{"formula": "Ca₃O₂At₂", "sg": "C2/m", "xc": "ML-r2SCAN shifted to the HSE06 gap with spin–orbit coupling", "absorption threshold for vertical transitions at α = 1 μm⁻¹ [eV]": 3.37}
{"formula": "ScPdIrSi2", "sg": "Aea2", "xc": "ML-r²SCAN", "longitudinal wave velocity [km s⁻¹]": 5.63}